ML estimates

Pd₃Sn (100)/SrCO₃ (100) interface
functional: ML-r²SCAN+rVV10 with HSE06 band edges
remark: this method failed a lab check
barrier height Φ_Bn: 3.18 eV

InMnKBr₄ (P2₁/m)
functional: ML-r²SCAN+U
average electron effective mass: 1.09 m_0

FeYTe2 (P3m1)
functional: ML-r2SCAN
shear modulus: 16.0 GPa

ZnSr₂Se₃ (Cc), at 300 K
functional: ML-r²SCAN+rVV10
lattice thermal conductivity κ_pure of isotopically pure material: 0.98 W/m·K

AlSiCN (R3m), Al migration by the vacancy mechanism, charge: 2, path: the easiest
functional: ML-r²SCAN on a learned potential's paths
diffusion energy barrier: 2.24 eV

SrCu2SiS4 (P3121)
functional: ML-r2SCAN
B_0: 67 GPa

Co₄Cr₂YLi₃S₁₁ (P-31m)
functional: ML-r2SCAN
B_0: 77 GPa

N₁₅H₁₀O₆Pb (P2/c)
functional: ML-r²SCAN+rVV10
estimated band gap: 1.66 eV